Surrogate-model predictions

compound, symmetry, system, functional, remark, result
wurtzite GaN, -, Ta_Ga + V_Ga complex [-2], ML-predicted r2SCAN, -, diffusion barrier 2.44 eV
β-Si3N4, -, Se on N's site next to interstitial Na, surrogate HSE06, -, binding energy (positive if they attract) (Se_N(-1) + Na_i(+1) → Se_N–Na_i(0)) 1.58 eV
monoclinic ZrO2, -, nearest-neighbour configuration of one W atom in place of a host Zr atom and the Si-on-Zr substitution, ML-estimated HSE06, -, binding energy (positive if they attract) (Si_Zr(+1) + W_Zr(+2) → Si_Zr–W_Zr(+3)) 0.26 eV
polar orthorhombic HfO2, -, complex of a Ca atom occupying a Hf site and Fe on the Hf site, ML-predicted HSE06, -, fixed-charge binding energy (q = 0) 0.71 eV
anatase TiO2, I41/amd, interstitial Fe next to interstitial N, estimated HSE06, -, fixed-charge binding energy (q = +5) -0.34 eV
HfZrO4, Pc, "1NN complex of Al at a site normally held by Hf with Li on the Zr sublattice, an ordered alloy", surrogate HSE06, -, binding energy when E_F lies at the host's own trapped hole's level 0.94 eV
θ-Al2O3, -, Mn(Al) diffusing via V(Al) carrying total charge +1, ML-r2SCAN, -, migration barrier 3.12 eV
rhombohedral LaAlO3, -, nearest-neighbor pair of Si at an Al site and C substituting for Al, ML-predicted HSE06, -, pair binding energy at total charge 0 0.34 eV
wurtzite AlN, P63mc, Sc-on-Al substitution next to one O atom in an interstitial position, ML-estimated HSE06, shallow levels aren't counted, location of ε(0/-2) above the valence band edge 2.99 eV
4H-SiC, -, Al_Si-Ni_i pair, ML-estimated HSE06, -, binding energy for E_F pinned at the conduction band's bottom 0.12 eV
C, Fd-3m, nearest-neighbour pair of a single Be atom replacing C and a single F atom replacing C, ML-HSE06, -, binding energy (Fermi level at the conduction band's bottom) 1.29 eV
cubic Sc2O3, Ia-3, P occupying one Sc site in the first coordination shell of Ti on the Sc sublattice, estimated HSE06, shallow levels aren't counted, thermodynamic charge transition level (-3/-4) from the valence band 5.68 eV
monoclinic Ga2O3, -, nearest-neighbor pair of a Li_Ga substitution and In in place of one Ga atom, ML-estimated HSE06, shallow levels aren't counted, transition level for -1/-2 relative to the VBM 1.63 eV
hexagonal La2O3, -, complex of Ta substituting for La and a vacancy on the La site, ML-HSE06, shallow levels aren't counted, thermodynamic -2/-3 level above the valence band 4.8 eV
alpha-quartz SiO2, -, barium in place of one silicon atom next to interstitial copper, ML-HSE06, -, charge-neutral pair binding energy 6.73 eV
Ge, Fd-3m, "+1 state of mobile interstitial K, diamond-cubic", surrogate HSE06, -, diffusion barrier 1.33 eV
InP, F-43m, "Te migration by the vacancy mechanism, zinc-blende, on P's site, paired with a vacancy of P, charge 0", ML-estimated r2SCAN, -, migration energy 2.63 eV
GaSb, F-43m, "+2 state of substitutional Ni on the Ga sublattice diffusing with a Ga vacancy, zinc-blende", surrogate r2SCAN, -, migration barrier 1.58 eV
BN, F-43m, Al on B's site next to Fe on B's site, surrogate HSE06, shallow levels aren't counted, energy of the +1/0 transition above the valence band top 0.89 eV
wurtzite BeO, -, As interstitial with charge +1, ML-estimated r2SCAN, -, diffusion barrier 1.24 eV
wurtzite ZnO, P63mc, Cl_O-Mg_Zn pair, ML-predicted HSE06, -, energy gain upon Cl_O(+1) + Mg_Zn(0) → Cl_O–Mg_Zn(+1) -0.11 eV
GaP, -, "interstitially diffusing B carrying total charge +3, zinc-blende", ML-predicted r2SCAN, -, energy barrier for diffusion (excluding formation) 1.22 eV
silicon, -, C_Si-Si_i pair, ML-predicted HSE06, -, binding energy (positive if they attract) (C_Si(0) + Si_i(-1) → C_Si–Si_i(-1)) 1.48 eV
bixbyite In2O3, -, Lu occupying one In site as a nearest neighbour of a single C atom replacing O, ML-estimated HSE06, -, association energy for C_O(+4) + Lu_In(0) → C_O–Lu_In(+4) -0.22 eV
InGaZnO4, -, "Mn on interstitial sites, q = 0, ordered crystalline", estimated HSE06, -, activation energy for migration 0.42 eV
cubic Y2O3, -, vacancy on the O site beside In in place of one Y atom, ML-predicted HSE06, -, "energy lowering upon pairing, In_Y(0) + v_O(+1) → In_Y–v_O(+1) 0.41 eV"
CuAu-type InGaAs2, -, "one Re atom in place of a host In atom directly beside Na at a site normally held by In, an ordered alloy", surrogate HSE06, shallow levels aren't counted, energy of the 0/-1 transition below the conduction band bottom 0.02 eV